Machine-learning estimates, not calculations

When Bi3Se4 (0001) (R-3m)/La2BiO2 (101) (I4/mmm) is calculated with ML-predicted r2SCAN+rVV10, the work of separation W_sep is 1.4 J m⁻².
We ran ML-predicted r2SCAN+rVV10 on F-43m ZnSe(100) on P21/c La2Si2O7(001) and found that its work of separation W_sep is 0.7 J m⁻².
When I-42d CuPN2(100) on Fm-3m KCl(100) is calculated with ML-predicted r2SCAN+rVV10, the work of separation W_sep is 0.6 J m⁻².
We ran ML-predicted r2SCAN+rVV10 on AgAlS2 (103) (I-42d)/AlAs (110) (F-43m) and found that its work of separation W_sep is 1.1 J m⁻².